Properties predicted by machine learning for materials that may not exist:

ML-r²SCAN+rVV10 run on BaPd (010) (Cmcm) on top of GaSb (110) (F4̄3m) (remark: this method failed a lab check) finished: work of interfacial separation = 1.01 J m-2
ML-DFT-r2SCAN run on crystalline Zr3AlC4 on amorphous Al2O3 (remark: a learned potential made the glass) finished: ideal work of separation with unrelaxed surfaces = 2.93 J m-2
ML-r²SCAN+rVV10 run on non-crystalline 47.9SiO₂–19.8La₂O₃–32.3HfO₂ (mol%) (remark: a learned potential made the glass) finished: Young's modulus = 87 GPa
ML-DFT-r2SCAN run on non-crystalline Ge₃₄Sb₁₆Se₅₀ (remark: a learned potential made the glass) finished: total dielectric constant (electronic + ionic) = 21.5
ML-DFT-r2SCAN run on ZrPu₂Ca₂O₉ in P4̄3m, #215, neutral point defect Va_O, O-rich finished: ΔEf = 2.81 eV
ML-r²SCAN+rVV10 run on SnGaSc in P6₃mc, #186 finished: K0 = 73 GPa
ML-DFT-r2SCAN run on LiCaP in Imm2 finished: rigidity modulus = 39.5 GPa
ML-r²SCAN with HSE06 band edges run on Si (111)–Nb₃Ga₂ interface, with Al segregation (remark: this method failed a lab check) finished: Schottky barrier height for electrons = 0.44 eV
ML-DFT-r2SCAN run on ZnSnNb2O8 in C2/c finished: static relative permittivity = 22.0
ML-DFT-r2SCAN run on Sn₃Al₂La₂ in C2/m, #12 finished: predicted bandgap = 0.00 eV
ML-r²SCAN+rVV10 run on SnMg₄Se₆ in Cc, #9, at 300 K finished: isotopically pure κph = 2.11 W m⁻¹ K⁻¹
ML-r²SCAN+rVV10 run on AlPtRuSc in Pmmm, #47 finished: predicted bandgap = 0.00 eV
ML-r²SCAN+rVV10 run on non-crystalline Si₀.₅₇Ca₀.₂₇Sc₀.₁₆O₀.₇₀₈N₀.₆₂₈ (remark: a learned potential made the glass) finished: E_form = -2.33 eV per atom
ML-DFT-r2SCAN run on Be₂W₃B₂ in Immm, #71, (1 0 0)-oriented surface finished: E_surf = 3.35 J m-2
ML-r²SCAN+rVV10 with HSE06 band edges run on TiSe₂ (0001) (P3̄m1)/ThCl₄ (101) (I4₁/amd) interface (remark: this method failed a lab check) finished: Schottky barrier height for electrons = 2.22 eV
ML-r²SCAN+rVV10 with HSE06 band edges run on Ba₃SnO (110) (Pm3̄m)/GaAs (100) (F4̄3m) interface (remark: this method failed a lab check) finished: Schottky barrier height for electrons = 0.67 eV
ML-DFT-HSE06 run on non-crystalline Si₀.₅₁Ti₀.₃₆Mg₀.₁₃O₀.₉₉₄N₀.₅₈₄ (remark: a learned potential made the glass) finished: predicted band gap Eg including band-tail states = 3.02 eV
ML-r²SCAN+rVV10 with HSE06 band edges run on Bi (011̄5) (R3̄m)/SrZrO₃ (010) (Pnma) interface (remark: this method failed a lab check) finished: Schottky barrier height for electrons = 2.30 eV
ML-DFT-r2SCAN run on CeRh2Ge2 in I4/mmm, (103) surface finished: E_surf = 1.21 J m-2
ML-r²SCAN and r²SCAN+rVV10 run on Sr6OSe3S2 in C2/m finished: ion-clamped dielectric constant = 4.47
ML-DFT-r2SCAN run on Bi₂Cd₂NaK₃O in Immm, #71, (0 1 1)-oriented surface finished: E_surf = 0.31 J m-2
ML-DFT-r2SCAN run on Pt₉Mn₂Sc in P4/mmm, #123 finished: ΔHf = -0.71 eV per atom
ML-r²SCAN+rVV10 with HSE06 band edges run on Ir (100)/PtS₂ monolayer contact (remark: this method failed a lab check) finished: Schottky barrier height for electrons = 1.27 eV
ML-DFT-r2SCAN run on GaFe₃ in P6₃/mmc, #194, neutral point defect Va_Ga, Ga-rich finished: ΔEf = 2.63 eV
ML-r²SCAN+rVV10 run on MoS₂ (0001) (P6₃/mmc) on top of Rb₂S (111) (Fm3̄m) (remark: this method failed a lab check) finished: work of interfacial separation = 0.27 J m-2
ML-r²SCAN+rVV10 with HSE06 band edges run on HgMg₃Se₄ in P4̄3m, #215, point defect Fe_Mg, in the growth that favours it most (remark: further charges may be stable) finished: defect formation energy at mid-gap = 0.24 eV
ML-r²SCAN with HSE06 band edges run on ZnO (101̄0)–Gd₃Si₅ interface (remark: this method failed a lab check; 4f levels left out) finished: Schottky barrier height for electrons = -0.33 eV
ML-DFT-r2SCAN run on Cu₃Ru₂ in Cm, #8 finished: ΔHf = 0.12 eV per atom
ML-DFT-r2SCAN run on a-W₄₅Ta₄₇Ni₈ (remark: a learned potential made the glass) finished: dens. = 16.50 g cm⁻³
ML-DFT-r2SCAN run on a-HfO₂ with a crystalline Hf₃WC₄ overlayer (remark: a learned potential made the glass) finished: ideal work of separation with unrelaxed surfaces = 2.05 J m-2
ML-PBEsol+U run on NbIrLaO₆ in P312, #149 finished: static relative permittivity = 29.6
ML-DFT-r2SCAN run on non-crystalline Ni₄₉Si₄₂B₉ (remark: a learned potential made the glass) finished: E_form = -0.23 eV per atom